Surrogate-model predictions for known or invented materials (not simulated directly):

With ML-DFT-r2SCAN, we obtain for LaMg4Al3Pt5 [I4/mmm] an ε2^inter(0.5 eV) of 94. Calculations on Ag₉H₂Sn [P4/mmm] with ML-DFT-r2SCAN yield an ε2^inter(0.5 eV) of 86. With ML-DFT-r2SCAN, we obtain for AlIr₂Ta₂ [P4/mbm] an ε2^inter(0.5 eV) of 38.6. With ML-DFT-r2SCAN, we obtain for Ba₂InMg [P312] an ε2^inter(0.5 eV) of 46. With ML-DFT-r2SCAN, we obtain for Pd₄SnTi₅ [I4̄] an ε2^inter(0.5 eV) of 83. Calculations on Ag₁₀Al₆CrIrRh₂ [R3̄m] with ML-DFT-r2SCAN yield an ε2^inter(0.5 eV) of 84. Calculations on Cu₂Sn₂SrY₂ [R3̄m] with ML-DFT-r2SCAN yield an ε2^inter(0.5 eV) of 5.1. With ML-DFT-r2SCAN, we obtain for FeCoSi4Au [R-3m] an ε2^inter(0.5 eV) of 38.7. Calculations on C₅N₃Ti₁₆ [R3̄m] with ML-DFT-r2SCAN yield an ε2^inter(0.5 eV) of 58. With ML-DFT-r2SCAN, we obtain for Zn6AlRu2 [P-3m1] an ε2^inter(0.5 eV) of 48. With ML-DFT-r2SCAN, we obtain for Mg₃NiSr [I4mm] an ε2^inter(0.5 eV) of 82. With ML-r2SCAN+rVV10, we obtain for Ge₂P₂Sr [R3̄m] an ε2^inter(0.5 eV) of 1.75. With ML-DFT-r2SCAN, we obtain for Al₂GaOTi₂ [P6̄m2] an ε2^inter(0.5 eV) of 40.0. Calculations on Ga₆La₂Pt [P3̄m1] with ML-DFT-r2SCAN yield an ε2^inter(0.5 eV) of 77. With ML-DFT-r2SCAN, we obtain for La12Y6Ga [Im-3] an ε2^inter(0.5 eV) of 103. Calculations on Ca₃Ru₂Sn₇ [Cmmm] with ML-DFT-r2SCAN yield an ε2^inter(0.5 eV) of 70. With ML-DFT-r2SCAN, we obtain for Sr2PdGa4Ge3 [P-4m2] an ε2^inter(0.5 eV) of 63. With ML-DFT-r2SCAN, we obtain for Cu₃InY₂ [P6₃/mmc] an ε2^inter(0.5 eV) of 72. Calculations on Te₃TlW₃ [P6₃/m] with ML-r2SCAN+rVV10 yield an ε2^inter(0.5 eV) of 0.79. Calculations on Ta18Ru7 [I4/mmm] with ML-DFT-r2SCAN yield an ε2^inter(0.5 eV) of 84. Calculations on SrNi4As2 [Cmmm] with ML-DFT-r2SCAN yield an ε2^inter(0.5 eV) of 57. With ML-DFT-r2SCAN, we obtain for MgNiPt₂ [P4mm] an ε2^inter(0.5 eV) of 69. Calculations on Ge₃W₅ [P6₃/mcm] with ML-DFT-r2SCAN yield an ε2^inter(0.5 eV) of 88. Calculations on Ca₅IrSm₂ [R3̄m] with ML-DFT-r2SCAN yield an ε2^inter(0.5 eV) of 67.